Learned estimates of DFT results for real and hypothetical materials (not first-principles results).

Cd0.25Zn0.75O/AlN on In0.125Ga0.875N(0001)
functional: ML-HSE06+SOC
remark: this method failed a lab check
valence band offset of the first layer with respect to the second layer: 0.6 eV

In0.0625Ga0.9375Sb/GaAs0.3125Sb0.6875 on InAs(001)
functional: ML-HSE06+SOC
remark: this method failed a lab check
valence band offset of the first layer with respect to the second layer: 0.1 eV

In0.8125Ga0.1875As0.3125P0.6875/Zn0.75Mg0.25S0.5625Se0.4375 on InP(001)
functional: ML-HSE06+SOC
remark: this method failed a lab check
valence band offset of the first layer with respect to the second layer: 0.8 eV

In0.9375Al0.0625As/InAs0.0625P0.9375 interface, coherently strained to (001)-oriented InP
functional: ML-HSE06+SOC
remark: this method failed a lab check
valence band offset of the first layer with respect to the second layer: 0.5 eV

In0.5625Al0.4375As/In0.4375Al0.5625As0.375P0.625 interface, coherently strained to (001)-oriented GaAs
functional: ML-HSE06+SOC
remark: this method failed a lab check
valence band offset of the first layer with respect to the second layer: 0.5 eV

Al0.625Ga0.375As0.6875P0.3125/In0.5625Al0.4375As0.25P0.75 interface, coherently strained to (001)-oriented GaSb
functional: ML-HSE06+SOC
remark: this method failed a lab check
valence band offset of the first layer with respect to the second layer: 0.2 eV

In0.125Al0.875As0.0625Sb0.9375/GaSb interface, coherently strained to (001)-oriented InAs
functional: ML-HSE06+SOC
remark: this method failed a lab check
valence band offset of the first layer with respect to the second layer: -0.4 eV

Al0.625Ga0.375As0.875P0.125/Si0.46875Ge0.53125 interface, coherently strained to (001)-oriented GaAs
functional: ML-HSE06+SOC
remark: this method failed a lab check
valence band offset of the first layer with respect to the second layer: -0.6 eV

AlSb/In0.0625Al0.9375Sb interface, coherently strained to (001)-oriented In0.125Al0.875Sb
functional: ML-HSE06+SOC
remark: this method failed a lab check
valence band offset of the first layer with respect to the second layer: 0.0 eV

In0.0625Ga0.9375N/Al0.0625Ga0.9375N interface, coherently strained to (0001)-oriented GaN
functional: ML-HSE06+SOC
remark: this method failed a lab check
valence band offset of the first layer with respect to the second layer: 0.1 eV

GaP/In0.25Ga0.75P interface, coherently strained to (001)-oriented GaAs
functional: ML-HSE06+SOC
remark: this method failed a lab check
valence band offset of the first layer with respect to the second layer: 0.1 eV

Al0.375Ga0.625P/In0.3125Al0.6875P interface, coherently strained to (001)-oriented In0.1875Al0.8125P
functional: ML-HSE06+SOC
remark: this method failed a lab check
valence band offset of the first layer with respect to the second layer: 0.2 eV